MgSe (F-43m), temperature: 300 / ML-r2SCAN+rVV10 / mean lattice thermal conductivity with one isotope of each element at 300 K by the Boltzmann equation in r2SCAN 30.1 W/(m K)
MgIn₄S₇ (P-3m1) / ML-r2SCAN+rVV10 / mean lattice thermal conductivity with one isotope of each element at 300 K by the Boltzmann equation in r2SCAN 3.19 W/(m K)
SnBeAg₂Te₄ (I-4), 300 K / ML-r2SCAN+rVV10 / isotopically pure lattice thermal conductivity 1.62 W/(m K)
Pt₂BiCe₄RaO₁₅ (C2/c), 300 K / ML-r2SCAN / isotopically pure lattice thermal conductivity 3.4 W/(m K)
BSeO4·H2O (C2/c), at 300 K / ML-r2SCAN+U / isotopically pure lattice thermal conductivity 2.56 W/(m K)
ZnCs₂S₂ (Ibam), 300 K / ML-r2SCAN+rVV10 / isotopically pure lattice thermal conductivity 1.18 W/(m K)
Ag₂CsPS₄ (I222) / ML-r2SCAN+rVV10 / mean lattice thermal conductivity with one isotope of each element at 300 K by the Boltzmann equation in r2SCAN 0.63 W/(m K)
Zr₇GdO₁₅F (C2), 300 K / ML-r2SCAN / isotopically pure lattice thermal conductivity 4.1 W/(m K)
ordered Mg₀.₅Cd₀.₅O (Pmmn), temperature: 300 / ML-r2SCAN / mean lattice thermal conductivity with one isotope of each element at 300 K by the Boltzmann equation in r2SCAN 6.5 W/(m K)
MgP₂O₆ (C2/c), 300 K / ML-r2SCAN / isotopically pure lattice thermal conductivity 5.4 W/(m K)
Ca6N3ClF2 (P-3m1), temperature: 300 / ML-r2SCAN / mean lattice thermal conductivity with one isotope of each element at 300 K by the Boltzmann equation in r2SCAN 4.5 W/(m K)
CaMg₃W₄O₁₂ (R32), temperature: 300 / ML-r2SCAN / mean lattice thermal conductivity with one isotope of each element at 300 K by the Boltzmann equation in r2SCAN 7.2 W/(m K)
Li₂Te₂O₇ (P-1), 300 K / ML-r2SCAN / isotopically pure lattice thermal conductivity 7.1 W/(m K)
SnMg₂S₄ (Pnma) / ML-r2SCAN+rVV10 / mean lattice thermal conductivity with one isotope of each element at 300 K by the Boltzmann equation in r2SCAN 3.08 W/(m K)
Tb₂SrO₄ (Pnma) / ML-r2SCAN / mean lattice thermal conductivity with one isotope of each element at 300 K by the Boltzmann equation in r2SCAN 3.8 W/(m K)
DyLiSrP₄O₁₄ (P2₁), temperature: 300 / ML-r2SCAN / mean lattice thermal conductivity with one isotope of each element at 300 K by the Boltzmann equation in r2SCAN 1.20 W/(m K)
FeGa2(VO4)3 (C2), at 300 K / ML-r2SCAN+U / isotopically pure lattice thermal conductivity 1.80 W/(m K)
In₄GdSi₂O₉F₅ (P2₁), 300 K / ML-r2SCAN / isotopically pure lattice thermal conductivity 2.57 W/(m K)
Bi₃Ga₄In₈AlO₂₄ (P4₁), 300 K / ML-r2SCAN / isotopically pure lattice thermal conductivity 2.91 W/(m K)
Ni2MnTiO6 (Fmm2), at 300 K / ML-r2SCAN+U / isotopically pure lattice thermal conductivity 12.9 W/(m K)
Zn₂SeO₃F₂ (Pnma), 300 K / ML-r2SCAN / isotopically pure lattice thermal conductivity 3.19 W/(m K)
N₄As₃P (P-43m), temperature: 300 / ML-r2SCAN / mean lattice thermal conductivity with one isotope of each element at 300 K by the Boltzmann equation in r2SCAN 33 W/(m K)
arsenopyrite FeAsS, 300 K / ML-r2SCAN / isotopically pure lattice thermal conductivity 34 W/(m K)
BiYCs₃Sb (Pccm), temperature: 300 / ML-r2SCAN+rVV10 / mean lattice thermal conductivity with one isotope of each element at 300 K by the Boltzmann equation in r2SCAN 0.40 W/(m K)